According to ML-r2SCAN+rVV10, Sb56Te16Se28 glass (at.%) (remark: a learned potential made the glass) has a Young's modulus (Y) of 24.0 GPa.
According to ML-r2SCAN+rVV10 with HSE06 band edges, cubic Ge(110) deposited on hexagonal ZnO(0001)A has a valence-band edge of Ge above that of ZnO of 2.24 eV.
According to ML-r2SCAN meta-GGA, orthorhombic O14 Si4 Sr1 Ta2 in Cmm2, #35 (at a temperature of 300 K) has a k_L (no isotope scattering) of 1.97 W m-1 K-1.
At the ML-r2SCAN meta-GGA level, BaSrAuSn in Amm2 shows a predicted E_gap of 0.00 eV.
At the ML-r2SCAN meta-GGA level, monoclinic Au3 La3 Pt1 in C2/m, #12 shows an unscreened plasma frequency of 2.84 eV.
According to ML-r2SCAN+rVV10, orthorhombic P1 Rb1 Se2 Te1 in Immm, #71 has a conduction-band effective mass of 0.50 m_e.
According to ML-r2SCAN+rVV10, tetragonal Al3 O2 Sr7 in I4/mmm, #139 has an E_f of -1.09 eV per atom.
According to ML-r2SCAN and r2SCAN+rVV10, monoclinic As1 Bi2 O8 P1 in P21/m, #11 has a low-frequency dielectric constant of 24.4.
According to ML-r2SCAN+rVV10, monoclinic Cl5 Cs2 Tl3 in C2/m, #12 (temperature: 300) has an isotropic average of the lattice thermal conductivity tensor at 300 K without isotopic disorder (phonon Boltzmann equation, r2SCAN meta-GGA) of 0.37 W m-1 K-1.
At the ML-r2SCAN+U level, trigonal Ba1 Cu1 F6 Li1 in P312, #149 (at a temperature of 300 K) shows a k_L (no isotope scattering) of 1.70 W m-1 K-1.
At the ML-r2SCAN with hybrid band edges level, amorphous Al0.7P0.3O1.54N0.17 on 4H-SiC (remark: a learned potential made the glass; this method failed a lab check) shows a conduction-band edge of Al0.7P0.3O1.54N0.17 above that of 4H-SiC of 1.91 eV.
According to ML-r2SCAN meta-GGA, copper containing dissolved sulfur at 400 kelvin has a grain boundary segregation free energy of -1.04 eV.